Q: What does ML-DFT (r2SCAN) give for Mg4Mn7Al6As6Pd9 (space group #25)?
A: The plasma frequency is 2.92 eV.

Task: estimate the ML-DFT (r2SCAN) result for Sm2Pd3CoSb4 (space group #160).
Answer: plasma frequency 3.01 eV